According to ML-r2SCAN meta-GGA, MgHfTaPd (space group F-43m, cubic) has a crystal density of 12 g/cm^3.
At the ML-r2SCAN meta-GGA level, Ba2AgC (space group C2, monoclinic) shows a crystal density of 4.6 g/cm^3.
At the ML-r2SCAN meta-GGA level, ZrRuO4 (space group Pca21) shows a crystal density of 6.3 g/cm^3.
At the ML-r2SCAN meta-GGA level, YNb2C2 (space group P63/m) shows a crystal density of 6.5 g/cm^3.